Estimates, from a fitted model

Columns: ML-estimated electrical resistivity [μΩ·cm]; ML-estimated T_m [K]; ML-estimated energy of formation [eV per atom]
Ir2In8Ge 109 970 -0.24
La0.53Gd0.47As 167 2100 -1.6
Gd(NiAs)2 53 1700 -0.8
NbN0.25O0.75 37.4 2200 -1.9
TaRh2 88 2100 -0.55
NbSb 168 1900 -0.38
TbB2Mo2C4 70 2400 -0.36
TmB2Rh2C 55 2000 -0.61
Ti3Br 133 1600 -0.60
Na1.75Li0.05Mo6Se6 118 1300 -0.69
ZnNb4S8 315 1600 -1.2
Ga0.6Pd0.4Ru 48.2 1700 -0.28
AlW4C3 71 2500 -0.13
CeAl3I 59 1500 -0.70
Bi2Cu (space group No. 227) 39.7 640 0.06
Al0.25Co0.75 19.4 1500 -0.25
YbSnFe2 141 1400 -0.28
Zr3Yb2Te 83 1600 -0.55
Ni12P7Ce2 112 1500 -0.8
ErLiSn 63 1600 -0.68
BiCo2Sn 82 1200 0.01
Sc2Rh5MgSe2 (space group P4/mbm) 64 1700 -0.9
ZnGa2 10.6 490 -0.06
TmSiNi2B2 51 1800 -0.63
Hf4Cr2O 146 1900 -0.8
Ba6Co25Te27 252 1300 -0.47
Ru4Pd2O 30.9 1700 -0.17
BaCa2Au2 (space group No. 62) 41.1 1100 -0.66
Au0.4Cu0.6 3.90 1200 -0.06
CaPtC3 49.8 1700 -0.17
ScB6 30.6 2400 -0.41
MoHfInC 43.2 2100 -0.50